Estimated by a model fitted to DFT

## Al₂SiO₅(001)–Zn(0001) interface
surrogate r2SCAN+rVV10 results
remark: this method failed a lab check: a work of adhesion's change between two substrates
separation work: 0.55 J/m^2